Estimated by a model fitted to DFT

crystal, theory, remark, work of separation [J/m²]
Na2HgO2(001) [I4/mmm] on a zirconium disulfide (0001) [P-3m1] substrate, surrogate r2SCAN+rVV10, -, 0.39
scandium trialuminide (110) [Pm-3m] on a boron arsenide (110) [F-43m] substrate, surrogate r2SCAN+rVV10, this method failed a lab check: work of separation, 1.99
Nb3Se4(10-10) [P6_3/m] on a scandium fluoride (110) [Pm-3m] substrate, surrogate r2SCAN+rVV10, this method failed a lab check: work of separation, 0.71
Fm-3m Al(111) on R-3m RbLaO2(0001), surrogate r2SCAN+rVV10, this method failed a lab check: work of separation, 0.32
bismuth(01-12) [R-3m] on a boron subarsenide (10-11) [R-3m] substrate, surrogate r2SCAN+rVV10, this method failed a lab check: work of separation, 1.82
Pnma NdRhO3(001) on Pm-3m RbAu(110), surrogate r2SCAN+rVV10, -, 1.33
Nb3Si(100) [P4_2/n] on a tantalum oxynitride (100) [P2_1/c] substrate, surrogate r2SCAN+rVV10, this method failed a lab check: work of separation, 2.55
titanium aluminide (101)/bixbyite-structured indium oxide (110) interface, surrogate r2SCAN+rVV10, this method failed a lab check: a work of adhesion's change between two substrates, 2.96
iridium(001)/Mg-terminated magnesium diboride (0001) interface, surrogate r2SCAN+rVV10, "this method has passed no lab check, and failed one on pairs that react", 4.55
Im-3m Na(100) on P-3m1 PdTe2(0001), surrogate r2SCAN+rVV10, -, 1.17
yttrium scandate (100) [Pnma] on a lanthanum ferrite (100) [Pnma] substrate, surrogate r2SCAN+rVV10, -, 3.06
ruthenium aluminide (110)/SrO-terminated strontium titanate (001) interface, surrogate r2SCAN+rVV10, this method failed a lab check: a work of adhesion's change between two substrates, 0.85
magnesium dititanate (110) [Cmcm] on a ZnO2H2(001) [P2_12_12_1] substrate, surrogate r2SCAN+rVV10, -, 1.36
P42/mnm MgF2(101) on P63/mmc GaS(0001), surrogate r2SCAN+rVV10, -, 0.22
P-3m1 PtSe2(0001) on P63mc Ru7B3(0001), surrogate r2SCAN+rVV10, -, 2.22
HoHg(110) [Pm-3m] on a neodymium aluminate (10-14) [R-3c] substrate, surrogate r2SCAN+rVV10, this method failed a lab check: work of separation, 1.98